Machine-learning estimates, not calculations

monoclinic HfO2 [P21/c], Ca_Hf-Ca_Hf pair | estimated HSE06 | complex binding energy for total charge +1: 0.81 eV